Learned estimates of DFT results for known or invented materials (not simulated directly):

We ran ML-r2SCAN+rVV10 on monoclinic Sn4TaSO2 (P2/m, no. 10) and found that its absorption cross section per particle volume (C_abs/V) for a small sphere immersed in water, 400 to 700 nm is 18.2 μm²/μm³. When hexagonal Rb2Cs3AuP2 (P6_3/mmc, no. 194) is calculated with ML-r2SCAN+rVV10 shifted to the HSE06 gap, the photovoltaic efficiency limit of a 0.5 μm film from direct optical transitions is 15.9 %.